Neural-network predictions (not first-principles results):

At the ML-HSE06 with spin–orbit coupling level, the interface of In0.3125Ga0.6875As0.75P0.25 with GaAs (substrate: Si0.75Ge0.25(001)) (remark: this method failed a lab check) shows an electron barrier from In0.3125Ga0.6875As0.75P0.25 into GaAs of 0.2 eV.

According to ML-r2SCAN with HSE06's shift, amorphous germanium-silicon-tellurium-selenium (38 at.% Ge, 20 at.% Si, 17 at.% Te and 25 at.% Se) (remark: a learned potential made the glass; this method failed a lab check) has a predicted Tauc band gap of 0.8 eV.

According to ML-RPBE, the (2 2 -1) facet of monoclinic Ba2In2Ga intermetallic (#12) has an E_ad of O using RPBE of -1.3 eV.

At the ML-r2SCAN+rVV10 level, F-43m ZnSe(100) on F-43m CdTe(110) (remark: this method failed a lab check) shows a work of separation of 0.5 J m-2.

At the ML-r2SCAN level, monoclinic Mn6VPRu7 (#10) shows a free-carrier plasma frequency of 3.0 eV.

According to ML-r2SCAN with HSE06 band edges, interstitial H in Sr2BiV3O11 (P-1) (remark: further charges may be stable) has a (+1/0) charge transition level above the VBM of 2.7 eV.

According to ML-r2SCAN with HSE06 band edges, NiGa/4H-SiC(0001) (remark: this method failed a lab check) has an E_c − E_F at the interface of 1.4 eV.

At the ML model of the study of adsorption in HSE06 (starting from r2SCAN's structures) level, the (0 0 1) facet of monoclinic cadmium gallium telluride (Cd2Ga2Te5) (#5) shows a HSE06-calculated oxygen adsorption energy ΔE_O of 1.8 eV.

At the ML-r2SCAN level, Nb3Au2/CdTe(001) shows a specific interface energy γ_i of 0.7 J m-2.

According to ML-HSE06, H(i) in orthorhombic zinc beryllium oxide (Zn2BeO3) (#44) (remark: further charges may be stable) has a (+1/0) charge transition level above the VBM of 3.5 eV.

At the ML-r2SCAN+rVV10 level, the (0 2 1) facet of orthorhombic magnesium fluoride (MgF2) (#60) shows a surface energy γ of 1.0 J m-2.

According to ML-r2SCAN, Fr2RbZrOF5 (I4mm) has a hole eff. mass of 5 m_e.

According to ML-r2SCAN, tetragonal Sc4Rh5In intermetallic (#123) has a B_0 of 154 GPa.

According to ML-r2SCAN+U+rVV10, Fe-langasite Ba3Fe3SbSi2O14 has a B_0 of 97 GPa.

At the ML-r2SCAN level, a dilute Mo solute in hexagonal Ti (#194) shows a ΔH_sol (elemental solute reference) of 0.6 eV.

According to ML-r2SCAN, triclinic SbAsO4 (#2) has a hole eff. mass of 1.7 m_e.

According to ML-r2SCAN with HSE06 band edges, Li(i) in β-KBH4 (remark: further charges may be stable) has a (+1/0) charge transition level above the VBM of 6.3 eV.

At the ML-r2SCAN level, SrCu2Se2 (Pnma) shows a hole eff. mass of 0.7 m_e.

According to ML-r2SCAN+rVV10, the orthorhombic perovskite BaTiO3(100)/Fe2B(101) interface (remark: this method failed a lab check) has a work of separation of 2.2 J m-2.

According to ML-r2SCAN, orthorhombic LaSBr (#61) has a static k value of 15.

According to ML-r2SCAN+rVV10, rock salt-structured SrO(001) covered by Zn(0001) (remark: this method failed a lab check) has a work of separation of 0.8 J m-2.

According to ML-r2SCAN, a dilute I solute in Ag has a ΔH_sol (elemental solute reference) of 0.8 eV.

According to ML-r2SCAN+rVV10 with HSE06 band edges, the MgI2(01-11)/HfPdSn(110) heterojunction has a hole barrier from MgI2 into HfPdSn of -2.6 eV.

At the ML-r2SCAN+rVV10 level, the (0001) facet of rhombohedral NbAg3 intermetallic (#166) shows a workfunction of 4.4 eV.